Surrogate-model predictions

BaH$_2$(100) deposited on InAs(111)A | ML-r²SCAN+rVV10 | separation work 1.05 J/m^2
ZrGe(001) deposited on Pb$_3$O$_4$(110) | ML-r²SCAN+rVV10 (remark: this method failed a lab check: work of separation) | separation work 1.74 J/m^2
Ra(100) deposited on HoMg(100) | ML-r²SCAN+rVV10 | separation work 1.06 J/m^2
Hf$_3$Al$_3$C$_5$(0001) deposited on PtCoO$_2$(01-12) | ML-r²SCAN+rVV10 | separation work 3.47 J/m^2
AgCoO$_2$(0001) deposited on AlGaN$_2$(100) [wurtzite (11-20)] | ML-r²SCAN+rVV10 | separation work 1.83 J/m^2
WB(110)–Ce(001) interface | ML-r²SCAN+rVV10 (remark: this method has passed no lab check, and failed one on pairs that react) | ideal work of separation (W$_{sep}$) 3.38 J/m^2
Ti$_3$B$_4$(001) deposited on PtO$_2$(100) | ML-r²SCAN+rVV10 (remark: this method failed a lab check: work of separation) | separation work 5.66 J/m^2
WC(10-10) deposited on TiGa$_3$(001) | ML-r²SCAN+rVV10 | separation work 3.98 J/m^2